At the ML-r²SCAN with HSE06 band edges level, Zn on K's site in K2ZnSiSe4 [Cc] (in the growth that favours it most) (remark: further charges may be stable) shows a formation energy with Fermi level at valence band top (charge -1) of 3.76 eV.
According to ML-r²SCAN with HSE06 band edges, interstitial H in CaAl4S7 [Pmn21] (in the growth that favours it most) (remark: further charges may be stable) has a formation energy with Fermi level at valence band top (charge -1) of 4.20 eV.
At the ML-r²SCAN+rVV10 with HSE06 band edges level, a C dopant on an As site in Ca6Sb2AsP [P21/c, #14] (growth conditions most conducive to defect formation) (remark: further charges may be stable) shows a formation energy with Fermi level at valence band top (charge -1) of 3.44 eV.
At the ML-r²SCAN+rVV10 with HSE06 band edges level, S vacancy in HgGa4As4S [R3m] (in the growth that favours it most) (remark: further charges may be stable) shows a formation energy with Fermi level at valence band top (charge -1) of 1.83 eV.
According to ML-r²SCAN+rVV10 with HSE06 band edges, a Si dopant on a P site in Ba2In5P5 [Pnma, #62] (growth conditions most conducive to defect formation) (remark: further charges may be stable) has a formation energy with Fermi level at valence band top (charge -1) of 0.75 eV.
At the ML-r²SCAN with HSE06 band edges level, an Ir monovacancy in IrAsS [Pbca, #61] (growth conditions most conducive to defect formation) (remark: further charges may be stable) shows a formation energy with Fermi level at valence band top (charge -1) of 4.02 eV.
At the ML-r²SCAN+rVV10 with HSE06 band edges level, a F dopant on a S site in MoSeS [P-6m2, #187] (growth conditions most conducive to defect formation) (remark: further charges may be stable) shows a formation energy with Fermi level at valence band top (charge -1) of 2.67 eV.
According to ML-r²SCAN with HSE06 band edges, an O monovacancy in spinel MnRh2O4 (growth conditions most conducive to defect formation) (remark: further charges may be stable) has a formation energy with Fermi level at valence band top (charge -1) of 3.88 eV.
At the ML-r²SCAN with HSE06 band edges level, interstitial Sn in ZnSnP2 [I-42d, #122] (growth conditions most conducive to defect formation) (remark: further charges may be stable) shows a formation energy with Fermi level at valence band top (charge -1) of 5.94 eV.
At the ML-r²SCAN with HSE06 band edges level, a Li dopant on a Zn site in ZnAlAsS [R3m, #160] (growth conditions most conducive to defect formation) (remark: further charges may be stable) shows a formation energy with Fermi level at valence band top (charge -1) of 1.37 eV.
At the ML-r²SCAN+rVV10 with HSE06 band edges level, a Cu dopant on a Sc site in ScInS3 [Cmc21, #36] (growth conditions most conducive to defect formation) (remark: further charges may be stable) shows a formation energy with Fermi level at valence band top (charge -1) of 2.08 eV.
According to ML-r²SCAN+rVV10 with HSE06 band edges, an In dopant on a Te site in CdTe [F-43m, #216] (growth conditions most conducive to defect formation) (remark: further charges may be stable) has a formation energy with Fermi level at valence band top (charge -1) of 3.12 eV.
According to ML-r²SCAN with HSE06 band edges, Cl on O's site in Sr6CaHf(BO3)6 [R-3] (in the growth that favours it most) (remark: further charges may be stable) has a formation energy with Fermi level at valence band top (charge -1) of 8.05 eV.
According to ML-r²SCAN with HSE06 band edges, a H interstitial in La2MgPtO6 [P21/c, #14] (growth conditions most conducive to defect formation) (remark: further charges may be stable) has a formation energy with Fermi level at valence band top (charge -1) of 4.63 eV.
At the ML-r²SCAN with HSE06 band edges level, interstitial H in Cd3ZnS4 [P-43m] (in the growth that favours it most) (remark: further charges may be stable) shows a formation energy with Fermi level at valence band top (charge -1) of 4.25 eV.
According to ML-r²SCAN with HSE06 band edges, a F dopant on a Se site in PtSnSe [Pca21, #29] (growth conditions most conducive to defect formation) (remark: further charges may be stable) has a formation energy with Fermi level at valence band top (charge -1) of 2.51 eV.
At the ML-r²SCAN with HSE06 band edges level, Mn on Zn's site in Zn2SeS [P-4m2] (in the growth that favours it most) (remark: further charges may be stable) shows a formation energy with Fermi level at valence band top (charge -1) of 3.43 eV.
At the ML-r²SCAN+rVV10 with HSE06 band edges level, a H interstitial in KInBr3 [P-3, #147] (growth conditions most conducive to defect formation) (remark: further charges may be stable) shows a formation energy with Fermi level at valence band top (charge -1) of 4.30 eV.
At the ML-r²SCAN+rVV10 with HSE06 band edges level, a Na dopant on a Cd site in Mg2CdZn2Se5 [I-4m2, #119] (growth conditions most conducive to defect formation) (remark: further charges may be stable) shows a formation energy with Fermi level at valence band top (charge -1) of 1.73 eV.
According to ML-r²SCAN with HSE06 band edges, interstitial Sc in Sc2O2S [P63/mmc, #194] (growth conditions most conducive to defect formation) (remark: further charges may be stable) has a formation energy with Fermi level at valence band top (charge -1) of 8.36 eV.
According to ML-r²SCAN with HSE06 band edges, a La dopant on an O site in Ag3Cu3Sb2O8 [P1, #1] (growth conditions most conducive to defect formation) (remark: further charges may be stable) has a formation energy with Fermi level at valence band top (charge -1) of 5.59 eV.
At the ML-r²SCAN+rVV10 with HSE06 band edges level, P on Se's site in Nb2Se9 [P-1] (in the growth that favours it most) (remark: further charges may be stable) shows a formation energy with Fermi level at valence band top (charge -1) of 1.71 eV.
At the ML-r²SCAN with HSE06 band edges level, Cl on S's site in Ag2BeSiS4 [Pc] (in the growth that favours it most) (remark: further charges may be stable) shows a formation energy with Fermi level at valence band top (charge -1) of 4.67 eV.
At the ML-r²SCAN with HSE06 band edges level, an O dopant on a P site in CoP3 [Im-3, #204] (growth conditions most conducive to defect formation) (remark: further charges may be stable) shows a formation energy with Fermi level at valence band top (charge -1) of 2.41 eV.